Pr$_3$Sc$_2$Co$_2$ (C2/c, no. 15), (1 0 0) surface | ML-r2SCAN | surface energy per unit area: 0.88 J/m2
Sr$_2$B$_2$O$_5$ (Immm, no. 71), oxygen self-interstitial | ML-HSE06 (remark: further charges may be stable) | (+/0) level relative to the valence band maximum: 0.15 eV
YLu$_3$MoS$_8$ (Pnma, no. 62) | ML-r2SCAN (remark: without LO-TO splitting) | highest phonon wavenumber at q = 0 (without LO–TO splitting): 375 cm^-1
TiN(001) on MoB2(10−14) (rhombohedral MoB2 structure) | ML-r2SCAN+rVV10 (remark: this method failed a lab check) | W$_{sep}$: 2.14 J/m2
NaMnB$_{24}$Sb$_4$As$_{21}$ (C2, no. 5) | ML-HSE06 with spin-orbit coupling where it matters, over all directions | electron effective mass: 0.64 m_e
Ca$_{12}$Cu$_6$Ga (Im$\bar{3}$, no. 204) | ML-r2SCAN | E$_f$: -0.09 eV atom⁻¹
InAlN$_2$ (Pna2$_1$, no. 33), magnesium dopant on an aluminum site | ML-HSE06 (remark: further charges may be stable) | (0/-) level relative to the valence band maximum: 0.50 eV
amorphous SiO$_2$/HfO$_2$ with a mixed-oxide dipole layer (50% Be, 50% Ge) | ML-r2SCAN (remark: a learned potential made the glass; this method failed a lab check; the HfO2 is largely crystalline) | V$_t$ shift: 0.089 V
Cd$_8$Te$_7$S (P$\bar{4}$2m, no. 111), (1 1 1) surface | ML-r2SCAN+rVV10 | surface energy per unit area: 0.45 J/m2
TlThSe$_2$F (C2, no. 5), thallium vacancy diffusion, ion charge: 1, path: the easiest | ML-r2SCAN+rVV10 on a learned potential's paths | migration barrier: 0.68 eV
β-Ga$_{1.5}$Al$_{0.5}$O$_3$/β-AlGa$_{0.5}$In$_{0.5}$O$_3$ heterojunction on β-Al$_{0.25}$Ga$_{1.75}$O$_3$($\bar{2}$01) | an ML model of a dielectric-dependent hybrid + spin-orbit coupling (remark: this method failed a lab check) | VBO (β-Al$_{0.5}$Ga$_{1.5}$O$_3$ relative to β-AlIn$_{0.5}$Ga$_{0.5}$O$_3$): -0.28 eV
La(111) on ZrSi(210) (FeB structure) | ML-r2SCAN+rVV10 (remark: this method failed a lab check) | W$_{sep}$: 2.40 J/m2
Ga$_4$SnSb$_2$Te (I$\bar{4}$2m, no. 121), hydrogen interstitial | an ML model of the study of a defect (r2SCAN+rVV10, against HSE06's band edges) (remark: further charges may be stable) | defect formation energy at mid-gap under the most favorable growth conditions: 1.76 eV
amorphous Hf40Y37Cr23 oxide | ML-r2SCAN+rVV10 (remark: a learned potential made the glass) | formation energy: -3.42 eV atom⁻¹
BaNi$_3$Ga$_2$ (R3m, no. 160) | ML-r2SCAN | incompressibility: 87 GPa
Hf3Si5 (Fdd2) | ML-r2SCAN | incompressibility: 141 GPa
GaHf$_3$P$_2$ (P6$_3$/mmc, no. 194), (10$\bar{1}$0) surface | ML-RPBE | adsorption energy of atomic hydrogen at the GGA-RPBE level: -0.48 eV
LaPSe$_2$S$_2$ (P$\bar{1}$, no. 2) | ML-r2SCAN+rVV10 | electron effective mass: 1.10 m_e
Y$_2$GaSi (Amm2, no. 38) | ML-r2SCAN+rVV10 | shear modulus: 63 GPa
SiGe$_3$–a-Zr$_{0.8}$Si$_{0.2}$O$_{1.71}$N$_{0.19}$ interface | ML-r2SCAN with hybrid band edges (remark: a learned potential made the glass; this method failed a lab check) | conduction band discontinuity (Zr$_{0.8}$Si$_{0.2}$O$_{1.71}$N$_{0.19}$ minus SiGe$_3$): 1.81 eV
Si(110) covered by TaPt$_2$ | ML-r2SCAN | interfacial energy γ: 0.14 J/m2
MgIrB$_4$ (I4/mmm, no. 139) | ML-r2SCAN | incompressibility: 213 GPa
RuSe$_2$ (Pnma, no. 62), at 300 K | ML-r2SCAN+U | monoisotopic lattice thermal conductivity: 18.9 W m-1 K-1
CuSe$_2$(010) [Pnnm]/GeF$_2$(101) [P2$_1$2$_1$2$_1$] contact | ML-r2SCAN+rVV10 with HSE06 band edges (remark: this method failed a lab check) | electron Schottky barrier: 3.10 eV